Compound; Symmetry; System; Method; Remark; Result
monoclinic Cs₂O₇P₂Rb₂; C2/m; (001) facet; ML-DFT-r2SCAN; -; ionization potential 4.39 eV
BaMgSi2; Pnma; (001) surface; ML-DFT-r2SCAN; -; surface energy 0.69 J/m²
orthorhombic potassium zirconate (K₂ZrO₃); Cmc2₁; (100) facet; ML-DFT-PBEsol; -; ionization potential 3.97 eV
triclinic calcium stannate (CaSnO₃); P-1; missing Sn atom; ML-r2SCAN with HSE06 band edges; further charges may be stable; transition level above valence band (0/-1) 2.10 eV
interface between crystalline Cd and Al₂O₃, interfacial oxygen 2 nm⁻²; -; -; ML-DFT-r2SCAN; "a learned potential made the glass; this method failed a lab check"; effective work function 4.91 eV
monoclinic BN₆Na₃U₂; C2/m; -; ML-DFT-r2SCAN; -; hole mass 1.77 m_e
trigonal selenium monoxide (SeO); P3₂21; -; ML-DFT-r2SCAN; -; electronic permittivity by r2SCAN 4.99
LiTl2MnBr5; Cmc21; -; ML-r2SCAN+U+rVV10; -; predicted band gap 3.12 eV
tetragonal La₅RhS₄; I4/mmm; -; ML-r2SCAN+rVV10; -; predicted band gap 0.00 eV
Fe (110) bonded to polar orthorhombic hafnia-type HfO₂ (110); -; -; ML-r2SCAN+rVV10; this method failed a lab check; work of separation 2.01 J/m²
monoclinic O₈V₂W; Cm; C-on-O substitution; ML-DFT-HSE06; further charges may be stable; transition level above valence band (+1/0) 2.47 eV
hexagonal BaC₂NiS₆; P6₃; -; ML-r2SCAN+U; -; mean electron effective mass 3.4 electron masses
trigonal boric acid (H₃BO₃); P3₂; -; ML-DFT-r2SCAN; -; shear modulus 22.7 GPa
Ti₀.₈Sc₀.₂O₁.₉–GaN interface; -; -; ML-r2SCAN with hybrid band edges; "a learned potential made the glass; this method failed a lab check"; electron barrier 0.74 eV
orthorhombic IrSbZn₂; Pmn2₁; (162) facet; ML-r2SCAN+rVV10; -; surface energy 1.10 J/m²
orthorhombic Ca₂PbTe₃; Immm; -; ML-DFT-r2SCAN; -; hole mass 0.42 m_e
tetragonal AsHfV; P4/nmm; -; ML-r2SCAN+rVV10; -; predicted band gap 0.00 eV
amorphous Si₀.₅₂Y₀.₂₅Sr₀.₂₃O₁.₃₉N₀.₁₇; -; -; ML-DFT-HSE06; a learned potential made the glass; predicted gap with tail states 4.74 eV
hexagonal AsCMn₂; P6₃/mmc; (20-21) facet; ML-DFT-r2SCAN; -; surface energy 1.22 J/m²
monoclinic NaO₄PuRb₂; P2/m; -; ML-DFT-r2SCAN; -; shear modulus 29.1 GPa
PbTiO₃/PbHf₀.₅Ti₀.₅O₃ heterojunction, coherently strained to (001)-oriented KTaO₃; -; -; an ML model of a dielectric-dependent hybrid+SOC; this method failed a lab check; hole barrier from the first layer into the second 0.11 eV
amorphous Ta₂₈Ge₃₁As₂₀S₂₁ (at.%); -; -; ML-DFT-r2SCAN; a learned potential made the glass; static dielectric constant 19.3
orthorhombic GeMgPb; Cmcm; -; ML-DFT-r2SCAN; -; formation energy 0.00 eV per atom
orthorhombic Br₂CCa₃FeN; Pnma; absolute temperature 300 K; ML-DFT-r2SCAN; -; isotopically pure lattice thermal conductivity 2.35 W/(m K)
fluorite ThO₂ (110) on an orthorhombic FeSe₂ (001) substrate; -; -; ML-r2SCAN+rVV10; this method failed a lab check; work of separation 0.79 J/m²
V/α-Ga₂O₃ (0001) interface; -; -; ML-r2SCAN with HSE06 band edges; this method failed a lab check; electron barrier -0.01 eV
Mg3SbTe2; Cmc21; (190) surface; ML-r2SCAN+rVV10; -; work function 4.99 eV
monoclinic Ba₂O₆SrW; C2/m; Mn-on-W substitution, Δμ at the growth limit of lowest defect ΔH_f; ML-r2SCAN with HSE06 band edges; further charges may be stable; formation energy with Fermi level in mid gap 0.49 eV
amorphous (SrO)₀.₅₄₈(SiO₂)₀.₃₇₆(La₂O₃)₀.₀₇₅; -; -; an ML model of a learned potential; -; density 4.19 g/cm³
amorphous ZrO₂–SnO₂ (59 mol% ZrO₂, 41 mol% SnO₂); -; -; ML-DFT-r2SCAN; a learned potential made the glass; static dielectric constant 19.0
interface between CoPb and HfO₂; -; -; ML-DFT-r2SCAN; a learned potential made the glass; unrelaxed work of separation 0.19 J/m²
rhombohedral BiLiSe₂; R-3m; neutral missing Se atom, Se-rich limit; ML-r2SCANh; -; formation energy 2.13 eV